Surrogate-model predictions

Calculations on RuO2(110) on a hexagonal BN(0001) substrate with ML-r²SCAN+rVV10 (remark: this method failed a lab check: work of separation) yield a W_sep of 0.47 J m-2.
Calculations on monoclinic MoO2(010) on an Al4C3(0001) substrate with ML-r²SCAN+rVV10 (remark: this method failed a lab check: work of separation) yield a W_sep of 1.16 J m-2.
With ML-r²SCAN+rVV10, we obtain for Ta4AlC3(0001) on a BaAu2O4(110) substrate (remark: this method failed a lab check: work of separation) a W_sep of 4.41 J m-2.
Calculations on ZrN(100) on a NbAs2(20-1) substrate with ML-r²SCAN+rVV10 yield a W_sep of 2.1 J m-2.
With ML-r²SCAN+rVV10, we obtain for HfMo2(110) on a trigonal SiO2(10-10) substrate (remark: this method failed a lab check: work of separation) a W_sep of 3.5 J m-2.
With ML-r²SCAN+rVV10, we obtain for CoAl(100) on a ZnAs2(100) substrate (remark: this method failed a lab check: work of separation) a W_sep of 3.13 J m-2.
Calculations on YGe(001) on a ZrS(001) substrate with ML-r²SCAN+rVV10 yield a W_sep of 0.95 J m-2.
With ML-r²SCAN+rVV10, we obtain for P2/c MgWO4(110) on R-3c Ba3W2O9(01-12) a W_sep of 0.77 J m-2.
With ML-r²SCAN+rVV10, we obtain for PdCoO2(01-15) on a HfN(100) substrate a W_sep of 3.15 J m-2.
Calculations on IrGe(001) on a K2PtS2(001) substrate with ML-r²SCAN+rVV10 (remark: this method failed a lab check: work of separation) yield a W_sep of 0.51 J m-2.
Calculations on SrSn2As2(0001) on an As2S3(010) substrate with ML-r²SCAN+rVV10 (remark: this method failed a lab check: work of separation) yield a W_sep of 0.32 J m-2.
With ML-r²SCAN+rVV10, we obtain for TiN(100) on an YCuO2(11-22) substrate (remark: this method failed a lab check: work of separation) a W_sep of 1.46 J m-2.